Within ML-DFT (r2SCAN), Pb4Ir2As2O13(100) surface (space group C222_1) is found to have an ionization energy of 5.1 eV.
NiSi on α-Ga2O3(0001) was studied in ML-DFT (r2SCAN), where its interface energy equals -0.4 J/m².